ML-r2SCAN+rVV10 with HSE06 band edges gives a sulfur monovacancy (VS) in SbPSeS2 [#14] (remark: further charges may be stable) a (1+/0) CTL above the VBM of 0.4 eV. ML-r2SCAN predicts that Fe58Co9Si11B22 metallic glass (remark: a learned potential made the glass; the modulus is about 15% above a fully relaxed glass's) has a Young's modulus of elasticity of 187 GPa. ML-r2SCAN+rVV10 gives amorphous As48Zr52 (remark: a learned potential made the glass) a formation energy of -1.0 eV/atom. ML-PBEsol predicts that SrPd3P [#8] has a modulus of rigidity of 35 GPa. ML-r2SCAN+rVV10 with HSE06 band edges predicts that the interface between Pt(001) and Li2O(110) (antifluorite structure) has a barrier height Φ_Bn of 4.0 eV. ML-r2SCAN+rVV10 gives a-(La2O3)0.84(Nb2O5)0.16 (remark: a learned potential made the glass) a formation energy of -3.6 eV/atom. ML-r2SCAN+rVV10 gives amorphous W69Pb31 oxide (remark: a learned potential made the glass) a density of 6.8 g/cm^3. ML-r2SCAN+rVV10 with HSE06 band edges gives the CsH(110)/Gd2O3(110) interface (remark: 4f levels left out) a barrier height for holes going from CsH to Gd2O3 of 1.3 eV. ML-HSE06+SOC predicts that the junction between InGaAs (In fraction 0.75) and AlGaAs (Al fraction 0.1875) on a (001) In0.125Al0.875As substrate (remark: this method failed a lab check) has a barrier height for electrons going from In0.75Ga0.25As to Al0.1875Ga0.8125As of 0.6 eV. ML-r2SCAN predicts that the LaCrOSe2(001) surface [#62] has a valence band maximum below the vacuum level of 4.8 eV. ML-r2SCAN predicts that a-(SiO2)0.649(Al2O3)0.284(La2O3)0.068 (remark: a learned potential made the glass) has a predicted E_g (with band tails) of 4.3 eV. ML-r2SCAN gives Ti3RuS4O4 [#12] a mean linear CTE at 300 K of 10 10⁻⁶/K.